Surrogate-model predictions for real and hypothetical materials (not simulated directly):

crystal; symmetry; theory; remark; minimum lattice contribution to the thermal conductivity [W m⁻¹ K⁻¹]
AsMg6NSb2; P21/c; ML-r2SCAN+rVV10; -; 0.89
nickel tin phosphide (Ni6SnP); P4/mmm; ML-r2SCAN; probably metallic, and in good metals electrons carry most of the heat; 1.31
Er2Rh3Sn intermetallic; R-3m; ML-r2SCAN; probably metallic, and in good metals electrons carry most of the heat; 0.700
Ga6Ni9Sn10Rh15 intermetallic; Cmcm; ML-r2SCAN; probably metallic, and in good metals electrons carry most of the heat; 0.93
lanthanum aluminum copper germanide (LaAlCuGe2); C2/m; ML-r2SCAN; probably metallic, and in good metals electrons carry most of the heat; 0.738
Zr4Al3C6; P63/mmc; ML-r2SCAN; probably metallic, and in good metals electrons carry most of the heat; 2.13
indium molybdenum sulfide (InMo6S8); P1; ML-r2SCAN; probably metallic, and in good metals electrons carry most of the heat; 0.643
KAsOF3; C2; ML-r2SCAN+U; -; 0.580
MnRhTi intermetallic; P4/nmm; ML-r2SCAN; probably metallic, and in good metals electrons carry most of the heat; 1.16
Sc3Mn4Co4Rh intermetallic; R-3m; ML-r2SCAN; probably metallic, and in good metals electrons carry most of the heat; 1.08
strontium cobalt sulfide (SrCo2S4); P21/m; ML-r2SCAN; -; 0.97
americium copper oxide (Am4Cu6O19); I23; ML-r2SCAN+U; probably metallic, and in good metals electrons carry most of the heat; 1.11
barium magnesium nitride (Ba2MgN2); P21/c; ML-r2SCAN; -; 0.588
C5Cu2ScSn2Zr8; P-6m2; ML-r2SCAN; probably metallic, and in good metals electrons carry most of the heat; 1.08
Ca7Li7Ni4Sb11Ti3; Pnma; ML-r2SCAN; -; 0.720
C14H10K2O6; P21/c; ML-r2SCAN+rVV10; -; 0.95